Calculated results with some random noise added

Task: estimate the approximate HSE06 result for C on O's site next to C on O's site in α-quartz SiO2 [P3221] (remark: the host may rearrange around C_O–C_O(+2)).
Answer: equilibrium binding energy at the valence band's top 0.93 eV

Task: estimate the approximate HSE06 result for a single Mg atom replacing Ga paired with Cu at a site normally held by Ga at nearest-neighbour distance in zinc-blende GaAs.
Answer: location of ε(-1/-2) above the valence band edge 0.37 eV

Task: estimate the approximate HSE06 result for a B atom occupying a Si site beside an As_Si substitution in SiGe, ordered as zinc blende (the real alloy is random) (remark: As_Si–B_Si(0) can rearrange into a lower defect; B_Si(-1) can rearrange into a lower defect).
Answer: binding energy when E_F lies at the conduction band's bottom 0.53 eV

Task: estimate the approximate HSE06 result for a nearest-neighbor pair of a C_O substitution and carbon replacing an oxygen atom in polar orthorhombic HfO2 (remark: the host may rearrange around C_O–C_O(+8); C_O–C_O(+8) may not be converged; the host may rearrange around C_O–C_O(+6); C_O–C_O(+6) may not be converged; a level of C_O–C_O may be missing).
Answer: +8/+6 thermodynamic level (from VBM) 1.35 eV

Task: estimate the approximate HSE06 result for a complex of interstitial O and interstitial O in germanium.
Answer: binding energy at E_F = the conduction band's bottom 0.31 eV

Q: What does approximate HSE06 give for Nb occupying one Ti site directly beside an extra H atom between lattice sites in tetragonal SrTiO3 (remark: sensitive to the host's soft mode; the perfect host can distort, which the reference lacks)?
A: The complex binding energy for total charge +2 is -0.56 eV.

Q: What does approximate HSE06 give for a Li_i interstitial beside indium substituting for gallium in beta-Ga2O3 [C2/m]?
A: The reaction energy gain for In_Ga(0) + Li_i(+1) → In_Ga–Li_i(+1) is 0.11 eV.

Task: estimate the approximate r2SCAN result for tungsten migration by the interstitial mechanism in CaF2 [Fm-3m] (fluorite-type, charge +2) (remark: 4 of the search's elastic bands or relaxations gave no result, which could hide a lower path; r2SCAN's barrier changed by -0.58 eV from the smaller supercell to the larger, so it may not be converged in the cell's size; The program warned of excitonic_instability at the lowest form or on the highest hop, so an electronic state may not be the lowest; At the highest saddle the closed shell isn't the lowest electronic state).
Answer: long-range migration barrier (in all three dimensions) 3.77 eV

Q: What does approximate HSE06 give for S on P's site next to a vacancy of Ga in zinc-blende GaP (remark: v_Ga can rearrange into a lower defect)?
A: The pair binding energy (S_P(+1) + v_Ga(-3) → S_P–v_Ga(-2)) is 1.75 eV.

Q: What does approximate HSE06 give for the W_Hf-H_i pair in HfZrO4 [Pc] (an ordered alloy)?
A: The E_C − ε(0/-1) is 1.23 eV.

Task: estimate the approximate HSE06 result for N migration by the vacancy mechanism in WS2 [P63/mmc] (bulk 2H, on S's site, paired with a vacancy of S, charge +1).
Answer: migration barrier (within the (0 0 1) plane) 3.84 eV

Task: estimate the approximate HSE06 result for O substituting for C as a nearest neighbour of the O_C substitutional defect in 4H-SiC (remark: O_C–O_C(+4) may not be converged).
Answer: (+4/+2) level measured from the valence band maximum 0.53 eV

Q: What does approximate HSE06 give for the N_C-C_i pair in diamond?
A: The neutral-state association energy is 5.62 eV.

Q: What does approximate HSE06 give for the Ga_i defect and the Cd_Ga substitutional defect side by side in wurtzite GaN?
A: The binding energy at E_F = mid-gap is 2.44 eV.

Q: What does approximate HSE06 give for Sc at a site normally held by Mg paired with substitutional Ti on the Mg site at nearest-neighbour distance in rock-salt MgO?
A: The binding energy of the pair in charge state 0 is 0.29 eV.

Q: What does approximate HSE06 give for vanadium interstitial migration in AlN (q=+2, unpaired electrons: 3) (remark: r2SCAN's barrier changed by +0.47 eV from the smaller supercell to the larger, so it may not be converged in the cell's size)?
A: The 2D migration barrier in the (0 0 1) plane is 2.69 eV.

Task: estimate the approximate HSE06 result for the Si_Zr-F_i complex in monoclinic ZrO2 (remark: some electrons of Si_Zr–F_i(-3) may be the host's own; Si_Zr–F_i can rearrange into a lower defect; some electrons of Si_Zr(-2) may be the host's own; F_i can rearrange into a lower defect).
Answer: pair binding energy (Si_Zr(-2) + F_i(-1) → Si_Zr–F_i(-3)) 0.63 eV

Task: estimate the approximate r2SCAN result for Al atom at an interstitial site in charge state +1 in Si3N4 (β-phase).
Answer: migration energy (along [0 0 1]) 0.39 eV

Q: What does approximate HSE06 give for a Be vacancy paired with a H interstitial in wurtzite BeO [P63mc]?
A: The +1/0 level below the conduction band minimum is 8 eV.

Task: estimate the approximate HSE06 result for a sodium atom at an interstitial site beside germanium on the silicon site in diamond cubic Si [Fd-3m].
Answer: pair binding energy for a Fermi level at mid-gap 0.02 eV

Q: What does approximate HSE06 give for P in place of one Te atom paired with P at a Te site in zinc-blende CdTe?
A: The energy lowering upon pairing, P_Te(-1) + P_Te(-1) → P_Te–P_Te(-2) is -0.57 eV.

Q: What does approximate HSE06 give for a complex of La at an Al site and an O interstitial in α-Al2O3 [R-3c]?
A: The complex binding energy for total charge 0 is 0.57 eV.

Task: estimate the approximate HSE06 result for the V_Te-H_i complex in sphalerite ZnTe (remark: the host may rearrange around v_Te–H_i(-1); v_Te–H_i can rearrange into a lower defect).
Answer: +1/-1 thermodynamic level (from VBM) 1.04 eV

Q: What does approximate HSE06 give for a nearest-neighbor pair of Zn at a Cu site and substitutional Cl on the O sublattice in cuprite Cu2O?
A: The E_C − ε(+1/0) is 1.53 eV.